# Learned estimates of DFT results (not first-principles results)

ML-HSE06 with spin–orbit coupling predicts that the GaAs/In$_{0.1875}$Ga$_{0.8125}$As$_{0.3125}$P$_{0.375}$Sb$_{0.3125}$ interface on In$_{0.375}$Al$_{0.625}$As(001) (remark: this method failed a lab check) has a VBO (GaAs relative to In$_{0.1875}$Ga$_{0.8125}$As$_{0.3125}$P$_{0.375}$Sb$_{0.3125}$) of -0.09 eV. ML-HSE06 with spin–orbit coupling gives the Ga$_{0.3125}$Al$_{0.6875}$P/GaAs$_{0.5}$P$_{0.25}$Sb$_{0.25}$ interface on In$_{0.25}$Al$_{0.75}$As(001) (remark: this method failed a lab check) a VBO (Al$_{0.6875}$Ga$_{0.3125}$P relative to GaAs$_{0.5}$P$_{0.25}$Sb$_{0.25}$) of -0.79 eV. ML-r2SCAN+rVV10 gives MgIn3Ga8Au6 (P21/m) an estimated energy gap of 0.00 eV. ML-r2SCAN gives Ti2Ni3Zn2 (R-3m) a shear elastic modulus of 54 GPa. ML-DD-RSH-CAM predicts that K on Ba's site in Ba2MgC6O6N6 (R-3) (remark: further charges may be stable) has an acceptor ionization energy (-/0) of 1.58 eV. ML-r2SCAN+D3 predicts that amorphous Ge42Si12S46 (remark: a learned potential made the glass) has a formation energy per atom of -0.23 eV per atom. ML-r2SCAN predicts that N-terminated diamond(111) contacted by Rh$_2$Sn has an areal energy density of the interface of 4.55 J/m². ML-r2SCAN+rVV10 predicts that trigonal NaSmEuCdAs$_2$S$_8$ (P3m1, #156) has a bulk modulus K of 37.4 GPa. ML-r2SCAN+rVV10 predicts that triclinic InGa$_3$S$_5$ (P1, #1) (remark: without LO-TO splitting) has a maximum zone-center phonon frequency (no LO-TO splitting) of 400 cm^-1. ML-r2SCAN+rVV10 gives triclinic C$_{13}$H$_{22}$SB$_2$ (P-1, #2) a hole mass of 9.1 m0. ML-r2SCAN predicts that the (010) surface of Ag3SbTe3 (Pnma) has an energy of adsorption of OH (r²SCAN meta-GGA) of 0.78 eV. ML-r2SCAN predicts that orthorhombic AgCrSnS$_4$(110) surface (Imma, #74) has an E$_{surf}$ of 0.55 J/m². ML-r2SCAN+rVV10 predicts that P6$_3$/mmc LaSeF(10-12)/P6$_3$/mmc C(0001) (remark: this method failed a lab check) has a work of interfacial separation of 0.32 J/m². ML-r2SCAN+rVV10 predicts that Fm-3m Co2FeAl(100) on Im-3m Ir3Ge7(100) (remark: this method failed a lab check) has a work of interfacial separation of 3.65 J/m². ML-r2SCAN predicts that a dilute La solute in Hf (P6/mmm) has a solution energy relative to the elemental solute of 1.14 eV. ML-r2SCAN gives amorphous SiO2/HfO2 with an oxide layer of 50% Ti and 50% Pr (remark: a learned potential made the glass; this method failed a lab check; the HfO2 is largely crystalline) a ΔV$_{th}$ of -0.321 V.